Approximate values: calculated results with some random noise added.

Method: approximate DFT-r2SCAN; property: lowest energy found relative to the nearest pair (charge +1, 4.81 Å apart); structure: N<sub>O</sub>-W<sub>Hf</sub> in ordered Hf<sub>0.5</sub>Zr<sub>0.5</sub>O<sub>2</sub> (Pc, no. 7, an ordered alloy) (remark: a level of N_O–W_Hf may be missing); value: 1.50 eV.
In this work, the lowest energy found relative to the nearest pair (charge -2, 4.91 Å apart) for S on As's site next to a vacancy of In in CuAu-I ordered InGaAs2 (P-4m2, an ordered alloy) at the approximate DFT-r2SCAN level is about 0.5 eV.
The lowest energy found relative to the nearest pair (charge +3, 4.24 Å apart) for F<sub>O</sub>-V<sub>O</sub> in cubic yttrium(III) oxide, according to approximate DFT-r2SCAN, is about 0.38 eV.
For F<sub>O</sub>-Li<sub>Ga</sub> in β-gallia, the lowest energy found relative to the nearest pair (charge -1, 3.55 Å apart) expected from approximate DFT-r2SCAN is about 0.89 eV.
Estimated lowest energy found relative to the nearest pair (charge +1, 4.49 Å apart) for Ge<sub>Ga</sub>-S<sub>O</sub> in monoclinic gallia (approximate DFT-r2SCAN): -0.24 eV.
For Be on Ga's site next to Cl on O's site in beta-Ga2O3 (C2/m), approximate DFT-r2SCAN gives the lowest energy found relative to the nearest pair (charge 0, 4.49 Å apart) as 1.05 eV.
Approximate DFT-r2SCAN | N on C's site next to P on C's site in 4H-SiC (P63mc) | lowest energy found relative to the nearest pair (charge +2, 4.36 Å apart) | about 0.1 eV
Approximate DFT-r2SCAN lowest energy found relative to the nearest pair (charge 0, 3.74 Å apart) for F<sub>O</sub>-Y<sub>Hf</sub> in ordered Hf<sub>0.5</sub>Zr<sub>0.5</sub>O<sub>2</sub> (Pc, no. 7, an ordered alloy): about 0.3 eV.
Turning to Sn<sub>Ge</sub>-Sn<sub>Ge</sub> in diamond-cubic germanium, the approximate DFT-r2SCAN lowest energy found relative to the nearest pair (charge 0, 4.01 Å apart) amounts to -0.2 eV.
For F<sub>O</sub>-Y<sub>Hf</sub> in ordered Hf<sub>0.5</sub>Zr<sub>0.5</sub>O<sub>2</sub> (Pc, no. 7, an ordered alloy), we find the approximate DFT-r2SCAN lowest energy found relative to the nearest pair (charge 0, 4.81 Å apart) to be 0.09 eV.
Method: approximate DFT-r2SCAN; property: lowest energy found relative to the nearest pair (charge 0, 3.78 Å apart); structure: F on O's site next to N on O's site in anatase TiO2 (I41/amd); value: 0.1 eV.
